However they are worded, all statements below give machine-learned estimates of the named method's results, not calculations or measurements. Some random noise has been added.

For the segregation energy for substitutional In on the Si site at the interface of Al<sub>0.6</sub>Ti<sub>0.4</sub>O<sub>1.7</sub> on Si (001) (remark: an idealized interface; a learned potential made the glass), the ML-estimated DFT-r2SCAN value is -0.3 eV.
The dopant segregation energy (positive if the dopant prefers the semiconductor interior to every interface site) obtained with ML-estimated DFT-r2SCAN for a single Sn atom replacing Si at the interface of HfGe on Si (110) (remark: an idealized interface) is -0.9 eV.
[ML-estimated DFT-r2SCAN] The segregation energy (best interface site versus semiconductor bulk, negative values favour pile-up) for an extra Mn atom between lattice sites at the buried interface of Lu<sub>3</sub>Si<sub>5</sub> (AlB2 type with ordered vacancies)-covered Ge (111) (remark: an idealized interface) is -2.83 eV.
For the BaSi<sub>6</sub> (relaxed from COD 8103027)/Si (001) heterointerface hosting the Mn_i defect (remark: an idealized interface), the ML-estimated DFT-r2SCAN segregation energy (minimum dopant energy over interface sites minus its energy within the semiconductor) is -0.4 eV.
Turning to Zn substituting for Si at the SiGe (001) face beneath a layer of V<sub>5</sub>Si<sub>3</sub> (relaxed from COD 1539602) (remark: an idealized interface), the ML-estimated DFT-r2SCAN best-site segregation energy (interface minus semiconductor interior) amounts to -1.19 eV.
In ML-estimated DFT-r2SCAN, the segregation energy (minimum dopant energy over interface sites minus its energy within the semiconductor) associated with the Ta_i defect located at the Ge (110)/Sr<sub>5</sub>Ge<sub>3</sub> boundary (remark: an idealized interface) is about -2.3 eV.
System: a single Hf interstitial at the interface of Pt (fcc) on Ge (001) (remark: an idealized interface); functional: ML-estimated DFT-r2SCAN; interfacial dopant segregation energy: about -3.32 eV.
The value we adopt for the ML-estimated DFT-r2SCAN segregation energy (dopant energy at the best interface site minus that inside the semiconductor) of interstitial Ni sitting between the ScGa<sub>2</sub> film and the Si (001) surface (remark: an idealized interface) is -2.04 eV.
For reference, the ML-estimated DFT-r2SCAN interface segregation energy (referenced to the dopant inside the semiconductor, negative if the best interface site attracts it) for an interface between PtSn<sub>2</sub> and Si (001) containing a single Cr interstitial (remark: an idealized interface) is -1.9 eV.
At the ML-estimated DFT-r2SCAN level, the segregation energy (minimum dopant energy over interface sites minus its energy within the semiconductor) for Bi occupying one Si site at the Mo/SiGe (001) interface (remark: an idealized interface) is -1.8 eV.
ML-estimated DFT-r2SCAN dopant segregation energy for a substitutional Se atom in the interfacial region of ErSi (CrB type)/Si (110) (remark: an idealized interface): about -2.35 eV.
The short answer is that the ML-estimated DFT-r2SCAN energy of segregation (dopant at the optimal interface site minus dopant in the semiconductor) for Be substituting for Si sitting between the Ta<sub>5</sub>Si<sub>3</sub> (relaxed from COD 1528331) film and the Si (111) surface (remark: an idealized interface) is -2.5 eV.
